Output of a DFT surrogate for known or invented materials (not first-principles results):

| Crystal | Space group | Theory | Result |
|---|---|---|---|
| tetragonal RuAu2Zn5 | I4/mmm | ML-r2SCAN | estimated band gap including spin-orbit coupling 0.00 eV |
| NdRh2Co2 | I4/mmm | ML-r2SCAN | daylight transmittance of a 10 nm film 18.5 % |